These calculated values have been blurred a little, so none is exact

tetragonal SrTiO3, single Sr vacancy next to one Mg atom in place of a host Ti atom by approximate HSE06 (remark: sensitive to the host's soft mode; the perfect host can distort, which the reference lacks; Mg_Ti–v_Sr(-4) may not be converged) → charge-conserving binding energy for Mg_Ti(-2) + v_Sr(-2) → Mg_Ti–v_Sr(-4) 0.11 eV
polar orthorhombic HfO2, Sc at a Hf site paired with Sr in place of one Hf atom by approximate HSE06 → pair binding energy for a Fermi level at mid-gap -0.32 eV
α-Al2O3, complex of Y substituting for Al and Zn replacing an Al atom by approximate HSE06 → charge-conserving binding energy for Y_Al(0) + Zn_Al(+1) → Y_Al–Zn_Al(+1) 0.72 eV
alpha-quartz SiO2, first-neighbour pair formed by Hf on the Si sublattice and substitutional C on the O site by approximate HSE06 (remark: C_O–Hf_Si(-2) has rearranged away from the named sites) → binding energy (positive if they attract) (C_O(-2) + Hf_Si(0) → C_O–Hf_Si(-2)) 1.35 eV
cubic CdTe, nearest-neighbor pair of a hydrogen atom at an interstitial site and a vacant tellurium site by approximate HSE06 → binding energy of the +1 complex 2.14 eV